Surrogate-model predictions

| Crystal | Method | Remark | Work of separation [J/m²] |
|---|---|---|---|
| ThIr5(0001) [P6/mmm] on an Al(100) [Fm-3m] substrate | ML-r²SCAN+rVV10 | - | 5.52 |
| Cu2O(111) [Pn-3m] on a RbDyO2(0001) [R-3m] substrate | ML-r²SCAN+rVV10 | - | 0.55 |
| WO3(001) [P4/nmm] on an YN(100) [Fm-3m] substrate | ML-r²SCAN+rVV10 | - | 0.92 |
| ScAl3N4(010) [Cm] [wurtzite (11-20)] on a MoSe2(0001) [P6_3/mmc] substrate | ML-r²SCAN+rVV10 | - | 0.43 |
| AlF3(01-12) [R-3c] on a Sr2Si(100) [Pnma] substrate | ML-r²SCAN+rVV10 | - | 0.67 |
| Ti2C(100) [Fd-3m] on a PbSe(100) [Fm-3m] substrate | ML-r²SCAN+rVV10 | this method failed a lab check: work of separation | 2.22 |
| CoSi2(110) [Fm-3m] on a BiAlO3(11-20) [R3c] substrate | ML-r²SCAN+rVV10 | this method failed a lab check: work of separation | 2.38 |
| Cmcm ZrGe2(010) on P4/nmm CaHCl(001) | ML-r²SCAN+rVV10 | this method failed a lab check: work of separation | 0.74 |
| NbSi2(10-10) [P6_222] on a HoTl(111) [Pm-3m] substrate | ML-r²SCAN+rVV10 | - | 2.72 |
| Ti(10-10) [P6_3/mmc] on an InSbS3(001) [Pnma] substrate | ML-r²SCAN+rVV10 | this method failed a lab check: work of separation | 3.58 |
| Ni3P(110) [I-4] on a HoTl(110) [Pm-3m] substrate | ML-r²SCAN+rVV10 | - | 2.7 |
| Hf2Si(001) [I4/mcm] on a ScB2(10-11) [P6/mmm] substrate | ML-r²SCAN+rVV10 | - | 4.13 |
| Ru(0001) on top of Al-terminated Ta2AlC(0001) (211 MAX structure) | ML-r²SCAN+rVV10 | this method has passed no lab check, and failed one on pairs that react | 4.69 |
| ZrSi2(001) [Cmcm] on a Na(110) [Im-3m] substrate | ML-r²SCAN+rVV10 | - | 1.03 |
| Dy(0001) [P6_3/mmc] on a W2C(101) [Pbcn] substrate | ML-r²SCAN+rVV10 | - | 4.25 |
| P-421c Pd4Se(100) on Fm-3m Ir(110) | ML-r²SCAN+rVV10 | - | 4.23 |
| P-6m2 NbN(10-12) on I4/mmm Sr2TiO4(001) | ML-r²SCAN+rVV10 | this method failed a lab check: work of separation | 1.85 |
| FeNi(001) [P4/mmm] on a Fe(100) [Im-3m] substrate | ML-r²SCAN+rVV10 | - | 5.05 |
| Pd2Ge(11-21) [P-62m] on a WC(10-11) [P-6m2] substrate | ML-r²SCAN+rVV10 | - | 3.24 |
| YSi(001) [Cmcm] on an YPt3(111) [Pm-3m] substrate | ML-r²SCAN+rVV10 | - | 2.94 |
| DyH2(110) [Fm-3m] on a MgBe2N2(0001) [P-3m1] substrate | ML-r²SCAN+rVV10 | this method failed a lab check: work of separation | 0.95 |
| CsCl(110) [Pm-3m] on an InGaP2(112) [P-4m2] [zincblende (110)] substrate | ML-r²SCAN+rVV10 | - | 0.39 |
| NbGa3(001) [I4/mmm] on a Sr3SnO(100) [Pm-3m] substrate | ML-r²SCAN+rVV10 | - | 1.65 |
| LaN(100) [Fm-3m] on a CaO(100) [Fm-3m] substrate | ML-r²SCAN+rVV10 | - | 0.58 |